| crystal | theory | remark | electron barrier height [eV] |
|---|---|---|---|
| film of IrSn2 on GaAs(001) | ML-r2SCAN with HSE06 band edges | this method failed a lab check | 0.76 |
| ScRh3 on InGaP2(001) | ML-r2SCAN with HSE06 band edges | this method failed a lab check | 0.68 |
| film of Mo3Ge on 3C-SiC(001) | ML-r2SCAN with HSE06 band edges | this method failed a lab check | 0.53 |
| film of ErAs on 4H-SiC(000-1) | ML-r2SCAN with HSE06 band edges | this method failed a lab check; 4f levels left out | 2.74 |
| film of ZrZn2 on GaN(000-1) | ML-r2SCAN with HSE06 band edges | this method failed a lab check | 0.93 |
| film of WN on CdZnTe2(001) | ML-r2SCAN with HSE06 band edges | this method failed a lab check | 0.64 |
| IrO2 on c-BN(001) | ML-r2SCAN with HSE06 band edges | this method failed a lab check | 4.35 |
| film of HfRh on InAlP2(001) | ML-r2SCAN with HSE06 band edges | this method failed a lab check | 0.96 |
| film of Ti2N on GaSb(001) | ML-r2SCAN with HSE06 band edges | this method failed a lab check | 0.42 |
| film of OsB2 on AlGaAs2(001) | ML-r2SCAN with HSE06 band edges | this method failed a lab check | 0.84 |
| film of V5Si3 on 6H-SiC(0001) | ML-r2SCAN with HSE06 band edges | this method failed a lab check | 1.00 |
| PtSn4 on Si(001) | ML-r2SCAN with HSE06 band edges | this method failed a lab check | 0.63 |
| film of VH2 on N-terminated diamond(001) | ML-r2SCAN with HSE06 band edges | this method failed a lab check | 3.22 |
| film of Be4B on Ge(111) | ML-r2SCAN with HSE06 band edges | this method failed a lab check | 0.54 |
| film of NbRh3 on Si(001), with Er segregated at the interface | ML-r2SCAN with HSE06 band edges | this method failed a lab check; 4f levels left out | 0.52 |
| film of Nb3Ga on AlSb(001) | ML-r2SCAN with HSE06 band edges | this method failed a lab check | 1.00 |
| film of PtGe on O-terminated diamond(001) | ML-r2SCAN with HSE06 band edges | this method failed a lab check | 3.10 |
| film of Ti3Cu4 on AlSb(001) | ML-r2SCAN with HSE06 band edges | this method failed a lab check | 0.88 |
| Cr3Si on Ge(110) | ML-r2SCAN with HSE06 band edges | this method failed a lab check | 0.50 |
| film of MoAl5 on GaSb(110) | ML-r2SCAN with HSE06 band edges | this method failed a lab check | 0.32 |
| film of La5Si3 on AlGaN2(0001) | ML-r2SCAN with HSE06 band edges | this method failed a lab check | 0.66 |
| film of WSi2 on β-Ga2O3(010) | ML-r2SCAN with HSE06 band edges | this method failed a lab check | 0.42 |
| Yb3Ge5 on GaP(110) | ML-r2SCAN with HSE06 band edges | this method failed a lab check | 1.13 |
| film of Ti2Cu3 on 4H-SiC(0001) | ML-r2SCAN with HSE06 band edges | this method failed a lab check | 1.22 |